Formula  Symmetry  System  Method  Remark  Result
HfAgRbTe3(1 0 -1)  P2_1/m  -  ML-r²SCAN  -  ionization potential 2.59 eV
Pd3La2Ca  P4/mmm  one calcium and one lanthanum atom with their lattice sites swapped, charge: 0  ML-r²SCAN  -  swap energy ΔE_swap for two nearby atoms -0.08 eV
melt-quenched amorphous yttrium zirconium oxynitride (Y0.56Zr0.44O0.807N0.609)  -  -  ML-r²SCAN  a learned potential made the glass  static dielectric constant ε0 23.4
Dy (10-10) on top of MgO (100)  -  -  ML-r2SCAN+rVV10 with HSE06 band edges  this method failed a lab check; 4f levels left out  n-type barrier height 1.86 eV
melt-quenched amorphous Si0.3Se0.29Sb0.26As0.15  -  -  ML-r2SCAN with HSE06's shift  a learned potential made the glass; this method failed a lab check  predicted Tauc band gap 0.91 eV
Cu4Lu4O9  P2_1/m  -  ML-r2SCAN+U and HSE06  -  static k value 12.7
CuS  P6_3mc  -  ML-r2SCAN+rVV10  -  bulk modulus K 94 GPa
BiGaO3/KNbO3 heterojunction on LaScO3(001)  -  -  an ML model of a dielectric-dependent hybrid + spin-orbit coupling  this method failed a lab check  CBO (KNbO3 relative to BiGaO3) -0.68 eV
Sc2Hf3Si4(1 1 0)  P4_12_12  -  ML-r²SCAN  -  specific surface energy 1.87 J m⁻²
PbPtHo(1 1 1)  F-43m  -  ML-RPBE  -  adsorption energy of CH3 calculated with the RPBE functional 0.54 eV
Cs3NaSmVGa4O12  P3  temperature: 300  ML-r²SCAN  -  r2SCAN-BTE orientationally averaged lattice thermal conductivity at 300 K in the isotopically pure limit 1.05 W/m-K
CdF2 (110)/AgGaTe2 (101) heterostructure  -  -  ML-r2SCAN+rVV10 with HSE06 band edges  -  VBO (CdF2 relative to AgGaTe2) -4.34 eV
In2PtRh3Sb2  P2/m  -  ML-r²SCAN  -  G-modulus 50 GPa
UK8O6  R-3  -  ML-r2SCAN+rVV10  without LO-TO splitting  highest-frequency Γ mode without LO–TO splitting 530 cm-1
HfOs on ZnSe(001)  -  -  ML-r2SCAN with HSE06 band edges  this method failed a lab check  n-type barrier height 0.97 eV
monolayer TiS3 on Ni(111)  -  -  ML-r2SCAN+rVV10  -  unrelaxed separation energy per unit area 2.31 J m⁻²